Output of a DFT surrogate for materials that may not exist (not first-principles results)

We ran ML-DFT-r2SCAN on ZrB12 on a Ge(110) substrate and found that its specific interface energy γi is 1.44 J/m^2.